Machine-learning estimates, not calculations

Compound; Functional; Remark; Result
film of ZnAl₂O₄(110) on AlInP₂(112) [zincblende (110)]; surrogate r2SCAN+rVV10; -; separation work 1.47 J m⁻²
Pm-3m ZrRu(110) on Pna21 BiInO3(100); surrogate r2SCAN+rVV10; this method failed a lab check: work of separation; separation work 3.17 J m⁻²
Fd-3m YNi2(110) on Pbcn W2C(010); surrogate r2SCAN+rVV10; -; separation work 4.58 J m⁻²
film of HfB₂(0001) on ZrRh₃(111); surrogate r2SCAN+rVV10; -; separation work 5.36 J m⁻²
film of SrTiN₂(001) on Na₂HgO₂(001); surrogate r2SCAN+rVV10; -; separation work 0.65 J m⁻²
film of PaAs₂(001) on SiC(100) [F4̄3m]; surrogate r2SCAN+rVV10; this method failed a lab check: work of separation; separation work 2.95 J m⁻²
Pm-3n Nb3Au(110) on Fd-3m ZrMo2(110); surrogate r2SCAN+rVV10; -; separation work 5.6 J m⁻²
film of Al(110) on HfTe₃(001); surrogate r2SCAN+rVV10; -; separation work 0.96 J m⁻²
film of AuZn(111) on NiTiO₃(0001); surrogate r2SCAN+rVV10; this method failed a lab check: work of separation; separation work 1.55 J m⁻²
film of CoSn(202̄1) on CuGaS₂(103); surrogate r2SCAN+rVV10; this method failed a lab check: work of separation; separation work 1.59 J m⁻²
film of ThN(100) on Ta₂B(001); surrogate r2SCAN+rVV10; -; separation work 2.77 J m⁻²
film of V₂C(110) on hexagonal C(0001); surrogate r2SCAN+rVV10; -; separation work 1.46 J m⁻²
CoSi₂(110) (fluorite type)/La(111) interface; surrogate r2SCAN+rVV10; this method has passed no lab check, and failed one on pairs that react; ideal work of separation (W_sep) 3.12 J m⁻²
film of TmTl(100) on LaPd₃(100); surrogate r2SCAN+rVV10; -; separation work 3.58 J m⁻²
film of Ir(111) on SrHg(100); surrogate r2SCAN+rVV10; -; separation work 2.96 J m⁻²
film of tetragonal YSi₂(103) on Ti₂AlC(0001); surrogate r2SCAN+rVV10; -; separation work 3.62 J m⁻²
film of Nb₃Sn(100) on CaO(100); surrogate r2SCAN+rVV10; this method failed a lab check: work of separation; separation work 1.35 J m⁻²
Ni₂Si(101) (Co2Si type)/W(110) interface; surrogate r2SCAN+rVV10; this method has passed no lab check, and failed one on pairs that react; ideal work of separation (W_sep) 4.84 J m⁻²
I41md NbP(103) on Fm-3m YH2(111); surrogate r2SCAN+rVV10; -; separation work 2.02 J m⁻²
Cmcm BaPdS2(010) on Pnma Sr2Sn(100); surrogate r2SCAN+rVV10; -; separation work 1.07 J m⁻²
Al-terminated AlB₂(0001) (aluminium diboride type)/Fe(110) interface; surrogate r2SCAN+rVV10; this method has passed no lab check, and failed one on pairs that react; ideal work of separation (W_sep) 4.39 J m⁻²
film of LaTe(100) on MgSb₂O₆(100); surrogate r2SCAN+rVV10; this method failed a lab check: work of separation; separation work 2.59 J m⁻²
R-3m PtCoO2(0001) on Pm-3m PrMg(111); surrogate r2SCAN+rVV10; -; separation work 5.32 J m⁻²
film of Pd₂B(010) on TaN(112̄0) [P6̄m2]; surrogate r2SCAN+rVV10; -; separation work 2.88 J m⁻²
Pd₂Si(101̄1) (Fe2P type)/Y(0001) interface; surrogate r2SCAN+rVV10; this method has passed no lab check, and failed one on pairs that react; ideal work of separation (W_sep) 3.31 J m⁻²
film of TaSe₃(001) on Cu₂SnTe₃(010); surrogate r2SCAN+rVV10; -; separation work 0.31 J m⁻²
Pnma LaYO3(100) on P-4m2 InGaAs2(001) [zincblende (100)]; surrogate r2SCAN+rVV10; -; separation work 1.08 J m⁻²
film of TcP₃(100) on BeO(0001)B; surrogate r2SCAN+rVV10; -; separation work 0.59 J m⁻²
film of AgBr(100) on zinc-blende BN(100); surrogate r2SCAN+rVV10; -; separation work 0.65 J m⁻²
Im-3m Fe(111) on P-62m CaAgAs(0001); surrogate r2SCAN+rVV10; this method failed a lab check: work of separation; separation work 1.49 J m⁻²
film of Ti₅Si₃(101̄0) on RbHoSe₂(101̄4); surrogate r2SCAN+rVV10; this method failed a lab check: work of separation; separation work 1.47 J m⁻²
film of cubic La(100) on GaP(100); surrogate r2SCAN+rVV10; this method failed a lab check: work of separation; separation work 3.69 J m⁻²